Neural-network predictions for materials that may not exist (not first-principles results):

Mo1 Ru3 V12 in P4/mmm by ML-DFT-r2SCAN -> ρλ along the most favorable axis 8.3 ×10⁻¹⁶ Ω m²
Cd2 S1 Se7 Si3 in P1 by ML-r2SCAN+rVV10 and r2SCAN -> maximum longitudinal piezoelectric voltage coefficient 49 mV m/N
Ac1 Cl6 Cs2 K1 in P2_1/c by ML-DFT-r2SCAN -> band gap Eg neglecting spin-orbit coupling (r2SCAN) 6.06 eV
P2 Ru1 Tb1 in Pnma by ML-DFT-r2SCAN -> lowest plasmon energy 19.1 eV
YRuZr2O8 in P2/c by ML-r2SCAN+U -> stiffness matrix element C13 130 GPa
Ag1 Al3 Ni2 in P4/mmm by ML-DFT-r2SCAN -> stiffness matrix element C11 202 GPa
film of silver(110) on Al5C3N(0001) by ML-r2SCAN+rVV10 -> interface dipole Δ 0.99 eV
Ba6Bi3Sb in P21/c by ML-r2SCAN+rVV10 -> transverse elastic wave velocity vt 1.25 km/s